According to ML-r2SCAN with HSE06 band edges, TiCu2Al on β-Ga2O3(100) (remark: this method failed a lab check) has an electron barrier of 0.10 eV.
According to ML-r2SCAN with HSE06 band edges, NbRh on GaSb(110) (remark: this method failed a lab check) has an electron barrier of 0.35 eV.
At the ML-r2SCAN with HSE06 band edges level, TiGa3 on 4H-SiC(0001) (remark: this method failed a lab check) shows an electron barrier of 1.24 eV.
According to ML-r2SCAN with HSE06 band edges, ZrNi3 on β-Ga2O3(100) (remark: this method failed a lab check) has an electron barrier of 0.23 eV.
According to ML-r2SCAN with HSE06 band edges, Rh2Sb on InP(001) (remark: this method failed a lab check) has an electron barrier of 0.40 eV.
At the ML-r2SCAN with HSE06 band edges level, the TaIr/6H-SiC(0001̄) contact (remark: this method failed a lab check) shows an electron barrier of 0.87 eV.
At the ML-r2SCAN with HSE06 band edges level, the BaSi/InAlAs₂(001) contact (remark: this method failed a lab check) shows an electron barrier of 0.30 eV.
At the ML-r2SCAN with HSE06 band edges level, Mn2Ga5 on Si(001), with segregated Au (remark: this method failed a lab check) shows an electron barrier of 0.54 eV.